{"compound": "ZrHfSc₃N₅", "space_group": "R3m", "method": "ML-r2SCAN", "atomization energy per atom [eV/atom]": 6.95}
{"compound": "In₄La", "space_group": "P4/mmm", "method": "ML-r2SCAN", "atomization energy per atom [eV/atom]": 3.17}
{"compound": "Be₃YBa₃B₃F₂₄", "space_group": "Cm", "method": "ML-r2SCAN", "atomization energy per atom [eV/atom]": 5.54}
{"compound": "Cu₅SrP₃", "space_group": "Cmcm", "method": "ML-r2SCAN", "atomization energy per atom [eV/atom]": 3.89}
{"compound": "Ba3In2Ga", "space_group": "C2/c", "method": "ML-r2SCAN", "atomization energy per atom [eV/atom]": 2.79}
{"compound": "La3MgAlS7", "space_group": "P63", "method": "ML-r2SCAN+rVV10", "atomization energy per atom [eV/atom]": 5.50}
{"compound": "Rb₃Ge₂Cl₄Br₃", "space_group": "Immm", "method": "ML-r2SCAN+rVV10", "atomization energy per atom [eV/atom]": 3.20}
{"compound": "AgNi₂AmSbAtO₅", "space_group": "I4/mmm", "method": "ML-r2SCAN+rVV10", "atomization energy per atom [eV/atom]": 4.52}